Properties predicted by machine learning for known or invented materials.

| Compound | Method | Remark | Formation energy [eV atom⁻¹] |
|---|---|---|---|
| amorphous Al38Si34Sc22Ti6 oxide | ML-r2SCAN | a learned potential made the glass | -3.2 |
| a-Si0.62Sr0.38O1.62 | ML-r2SCAN | a learned potential made the glass | -3.1 |
| a-AlScOx (Al:Sc = 86:14) | ML-r2SCAN | a learned potential made the glass | -3.2 |
| a-Ge0.39Si0.27Se0.27Ga0.07 | ML-r²SCAN+D3 | a learned potential made the glass | -0.1 |
| a-Si0.45Mg0.29Sc0.13Ti0.13O1.65 | ML-r2SCAN | a learned potential made the glass | -3.1 |
| amorphous Si42Al42Sr16 oxynitride with 21% N | ML-r2SCAN | a learned potential made the glass | -2.7 |
| amorphous silicon yttrium aluminum oxynitride (Si0.84Y0.1Al0.06O1.543N0.251) | ML-r2SCAN | a learned potential made the glass | -2.7 |
| a-Se0.33Ge0.31As0.17Si0.1S0.09 | ML-r²SCAN+D3 | a learned potential made the glass | -0.1 |
| a-Al0.4Si0.36Sc0.24O1.68 | ML-r2SCAN | a learned potential made the glass | -3.2 |
| amorphous titanium silicon oxynitride (Ti0.71Si0.29O1.66N0.226) | ML-r2SCAN | a learned potential made the glass | -2.7 |
| a-Si0.71Y0.2Sc0.09O1.86 | ML-r2SCAN | a learned potential made the glass | -3.1 |
| a-Al0.61Si0.21Ti0.18O1.7 | ML-r2SCAN | a learned potential made the glass | -3.1 |